# Surrogate-model predictions for possibly hypothetical materials

ML-r2SCAN+rVV10 run on bilayer of CuC6Ta6H4O2 (remark: this method failed a lab check) finished: work of separation = 0.411 J/m²
ML-r2SCAN+rVV10 run on bilayer of CrSe2 (remark: this method failed a lab check) finished: work of separation = 0.441 J/m²
ML-r2SCAN+rVV10 run on bilayer of AgZn2N2I2S2Cl (remark: this method failed a lab check) finished: work of separation = 0.267 J/m²
ML-r2SCAN+rVV10 run on bilayer of NbBi2Se4 (remark: this method failed a lab check) finished: work of separation = 0.326 J/m²
ML-r2SCAN+rVV10 run on bilayer of CdF4 (remark: this method failed a lab check) finished: work of separation = 0.360 J/m²
ML-r2SCAN+rVV10 run on bilayer Nb4Sn2PdSe12 (remark: this method failed a lab check) finished: work of separation = 0.340 J/m²
ML-r2SCAN+rVV10 run on bilayer of NbNi2Hf3 (remark: this method failed a lab check) finished: work of separation = 0.394 J/m²
ML-r2SCAN+rVV10 run on bilayer Zr2InS4 (remark: this method failed a lab check) finished: work of separation = 0.315 J/m²
ML-r2SCAN+rVV10 run on bilayer of LuSeBr (remark: this method failed a lab check) finished: work of separation = 0.224 J/m²
ML-r2SCAN+rVV10 run on bilayer PbF4 (remark: this method failed a lab check) finished: work of separation = 0.437 J/m²
ML-r2SCAN+rVV10 run on bilayer of CoBi2 (remark: this method failed a lab check) finished: work of separation = 0.441 J/m²
ML-r2SCAN+rVV10 run on bilayer TaSe2 (space group 160) (remark: this method failed a lab check) finished: work of separation = 0.359 J/m²
ML-r2SCAN+rVV10 run on bilayer of TaSe2 (remark: this method failed a lab check) finished: work of separation = 0.359 J/m²
ML-r2SCAN+rVV10 run on bilayer InSeI (remark: this method failed a lab check) finished: work of separation = 0.205 J/m²
ML-r2SCAN+rVV10 run on bilayer of AsSO4(OH) (remark: this method failed a lab check) finished: work of separation = 0.263 J/m²
ML-r2SCAN+rVV10 run on bilayer of CrAgAs2S6 (remark: this method failed a lab check) finished: work of separation = 0.281 J/m²
ML-r2SCAN+rVV10 run on bilayer of LaTe2S (remark: this method failed a lab check) finished: work of separation = 0.381 J/m²
ML-r2SCAN+rVV10 run on bilayer of YCuP2Se6 (remark: this method failed a lab check) finished: work of separation = 0.257 J/m²
ML-r2SCAN+rVV10 run on bilayer CaHBr (remark: this method failed a lab check) finished: work of separation = 0.278 J/m²
ML-r2SCAN+rVV10 run on bilayer of GeBi2Se4 (remark: this method failed a lab check) finished: work of separation = 0.302 J/m²
ML-r2SCAN+rVV10 run on bilayer of BAgP2S6 (remark: this method failed a lab check) finished: work of separation = 0.246 J/m²
ML-r2SCAN+rVV10 run on bilayer of NbTe3 (remark: this method failed a lab check) finished: work of separation = 0.409 J/m²
ML-r2SCAN+rVV10 run on bilayer ThTe2S (remark: this method failed a lab check) finished: work of separation = 0.328 J/m²
ML-r2SCAN+rVV10 run on bilayer of HfTeS4 (remark: this method failed a lab check) finished: work of separation = 0.256 J/m²